Machine-learning estimates, not calculations

When the Fe(111)/NbP(001) interface is calculated with ML-estimated r2SCAN+rVV10, the work of separation is 4.71 J/m². We ran ML-estimated r2SCAN+rVV10 on P4/mmm MnGa(001) on P-3m1 Li2CeP2(0001) (remark: this method failed a lab check: work of separation) and found that its work of separation is 1.67 J/m². When the InBi(001)/ZrTe3(001) interface is calculated with ML-estimated r2SCAN+rVV10, the work of separation is 0.32 J/m². When Fm-3m AcH2(110) on P42/mnm TaO2(110) is calculated with ML-estimated r2SCAN+rVV10, the work of separation is 1.52 J/m². We ran ML-estimated r2SCAN+rVV10 on the V6Si5(010)/XeIF7(001) interface (remark: this method failed a lab check: work of separation) and found that its work of separation is 2.25 J/m². When the GdSb(100)/LuIr2(110) interface is calculated with ML-estimated r2SCAN+rVV10, the work of separation is 2.94 J/m². When the PdSb2(111)/Na3Sb(0001) interface is calculated with ML-estimated r2SCAN+rVV10 (remark: this method failed a lab check: work of separation), the work of separation is 1.04 J/m². We ran ML-estimated r2SCAN+rVV10 on the ZrTe2(0001)/SrNiF6(11-20) interface (remark: this method failed a lab check: work of separation) and found that its work of separation is 0.45 J/m². We ran ML-estimated r2SCAN+rVV10 on the V(110)/BaMg2Bi2(10-11) interface (remark: this method failed a lab check: work of separation) and found that its work of separation is 1.61 J/m². We ran ML-estimated r2SCAN+rVV10 on the InGaO3(11-20)/CsF(100) interface and found that its work of separation is 0.92 J/m². When the MnIr(101)/FeNi(100) interface is calculated with ML-estimated r2SCAN+rVV10, the work of separation is 4.11 J/m². When I-42d SiO2(101) on R-3 ZnPdF6(0001) is calculated with ML-estimated r2SCAN+rVV10, the work of separation is 1.54 J/m². When NiAl(110) on TiSi2(111) (C49 structure) is calculated with ML-estimated r2SCAN+rVV10 (remark: this method has passed no lab check, and failed one on pairs that react), the work of separation is 2.46 J/m². When the TaNi3(001)/YCu5(10-10) interface is calculated with ML-estimated r2SCAN+rVV10, the work of separation is 3.89 J/m². We ran ML-estimated r2SCAN+rVV10 on P-6m2 ZrTe(10-10) on P63mc MgTe(11-20) (remark: this method failed a lab check: work of separation) and found that its work of separation is 0.24 J/m². We ran ML-estimated r2SCAN+rVV10 on the SiO2(001) (P4_12_12)/SrO(100) interface and found that its work of separation is 2.59 J/m². When the ThO2(111)/MoSe2(0001) interface is calculated with ML-estimated r2SCAN+rVV10, the work of separation is 0.37 J/m². We ran ML-estimated r2SCAN+rVV10 on the TaTe2(20-1)/Pd4Se(001) interface and found that its work of separation is 1.69 J/m². We ran ML-estimated r2SCAN+rVV10 on the CaMg2Bi2(0001)/KLaTe2(10-11) interface and found that its work of separation is 0.42 J/m². We ran ML-estimated r2SCAN+rVV10 on the FeAl6(100)/bcc W(110) interface and found that its work of separation is 4.24 J/m². When Pt(111) on Al-ended V2AlC(0001) (211 MAX structure) is calculated with ML-estimated r2SCAN+rVV10 (remark: this method has passed no lab check, and failed one on pairs that react), the work of separation is 5.12 J/m². When the Al(110)/LaRhO3(001) interface is calculated with ML-estimated r2SCAN+rVV10 (remark: this method failed a lab check: work of separation), the work of separation is 3.61 J/m². We ran ML-estimated r2SCAN+rVV10 on the InN(11-20)/OsP2(101) interface and found that its work of separation is 2.91 J/m². We ran ML-estimated r2SCAN+rVV10 on the CoAl(110)/TiSe2(0001) interface and found that its work of separation is 1.1 J/m². We ran ML-estimated r2SCAN+rVV10 on the trigonal SiO2(10-10)/Te2O5(001) interface and found that its work of separation is 3.34 J/m². We ran ML-estimated r2SCAN+rVV10 on the Ag2O3(010)/PbS(110) interface and found that its work of separation is 1.49 J/m². We ran ML-estimated r2SCAN+rVV10 on the TiC(100)/La2Sn2O7(100) interface (remark: this method failed a lab check: work of separation) and found that its work of separation is 0.84 J/m². We ran ML-estimated r2SCAN+rVV10 on the Sr2Sn(100)/HfO2(010) (Pbca) interface and found that its work of separation is 1.28 J/m². When the CaI2(0001)/BeS(111)B interface is calculated with ML-estimated r2SCAN+rVV10, the work of separation is 0.19 J/m². We ran ML-estimated r2SCAN+rVV10 on Fm-3m Ag(110) on C2/m CuAl(10-1) and found that its work of separation is 2.52 J/m². We ran ML-estimated r2SCAN+rVV10 on Pm-3n Mo3Si(110) on Fd-3m ZnFe2O4(110) (remark: this method failed a lab check: work of separation) and found that its work of separation is 2.91 J/m². When P42/mnm IrO2(110) on P63/mmc Mg(10-10) is calculated with ML-estimated r2SCAN+rVV10, the work of separation is 3.72 J/m².